At the ML-r2SCAN+rVV10 level, Zn3HgPb2I10 [P-1, #2] shows a shear modulus of 6 GPa.
According to ML-r2SCANh, Y3Nb2O8 [R-3m, #166] (remark: without LO-TO splitting) has a highest zone-center phonon of 747 cm⁻¹.
According to ML-r2SCAN+rVV10, the (010) surface of Sc3AsTe2 [Immm] has a work function of 3.4 eV.
According to ML-r2SCAN+rVV10 with HSE06 band edges, Mo(110) [Im-3m]/GdGaO3(001) [Pnma] (remark: this method failed a lab check; 4f levels left out) has an electron barrier of 2.0 eV.
At the ML model of a dielectric-dependent hybrid + SOC level, the BaTiO3/LaScxLu1−xO3 (x = 0.75) heterojunction (substrate: CaTiO3(001)) (remark: this method failed a lab check) shows a hole barrier from the first layer into the second of -0.2 eV.
At the ML-HSE06 with spin-orbit coupling level, Sn3OS3 [P63/m, #176] shows an estimated band gap of 1.0 eV.
At the ML-r²SCAN level, ScTiNi2Be18Si4 [I4/mcm, #140] shows an estimated band gap of 0.0 eV.
At the ML-r2SCAN+rVV10 with HSE06 band edges level, AlSb(110) [F-43m]/CdS(11-20) [P63mc] shows a valence offset (film less substrate) of 1.6 eV.
At the ML-r²SCAN level, Cu31Cd [Fm-3m, #225] shows a bulk modulus of 157 GPa.
According to ML-r2SCAN+U, Ba8Ca6MgMn8O16 [Pm] has a hole mass of 5 m_e.
At the ML-r2SCAN+rVV10 level, KAgCeCl6 [P-31c, #163] shows an estimated band gap of 0.9 eV.
At the ML-r²SCAN level, V12Ga3Fe11Sn14 [P-3, #147] shows a plasma frequency of 1.7 eV.
At the ML-r2SCAN+rVV10 level, single-layer SnS2 in contact with AuAl2(111) shows a unrelaxed work of separation of 3.1 J/m².
According to ML-r2SCAN with HSE06 band edges, a Re contact to c-BN(110) (remark: this method failed a lab check) has an electron barrier of 3.1 eV.
According to ML-r²SCAN, S in the Ru matrix (T = 600 K) has a free energy of segregation to grain boundaries of -1.7 eV.
According to ML-r2SCAN+rVV10, the (110) surface of Li2TeBr6 [Fm-3m] (from the bulk band edges) has an ionization energy of 6.8 eV.
According to ML-r²SCAN, the (150) surface of BaSr9H6C11 [Cmcm] (from the bulk band edges) has an ionization energy of 2.5 eV.
At the ML-r2SCAN+rVV10 with HSE06 band edges level, a TiN(001)/KBr(001) (rock salt structure) stack shows an electron barrier of 1.4 eV.
At the ML-r2SCAN+rVV10 level, Na3PaPu2Te6 [C2/m, #12] shows a formation energy of -1.3 eV per atom.
At the ML-r²SCAN level, Sn in dilute solid solution in In [I4/mmm, #139] shows a heat of solution from its element of 0.4 eV.
According to ML-r²SCAN, the (1 1 1) surface plane of CaFe3B [Pm-3m, #221] has a work function of 3.5 eV.
According to ML-r2SCAN with HSE06 band edges, substitutional O on the F site in RbMgF3 [P63/mmc, #194] (growth conditions most conducive to defect formation) (remark: further charges may be stable) has a formation energy with Fermi level in mid gap of 1.6 eV.
At the ML-r2SCAN+rVV10 level, Pt(100) [Fm-3m] on Cu2O(111) [Pn-3m] (remark: this method failed a lab check) shows a work of separation of 2.6 J/m².
At the ML-r2SCAN+rVV10 level, Pd(111) on MgWO4(010) (wolframite structure) (remark: this method failed a lab check) shows a work of separation of 0.8 J/m².